Surrogate-model predictions

P-3m1 Cs2PtC2(11-20) on P3221 SiO2(10-10) was studied in ML-predicted r2SCAN+rVV10, where its interfacial work of separation equals 1.34 J m⁻².

Within ML-predicted r2SCAN+rVV10, InN(101̄0) (P6₃mc)/HoN(100) (Fm3̄m) is found to have an interfacial work of separation of 1.46 J m⁻².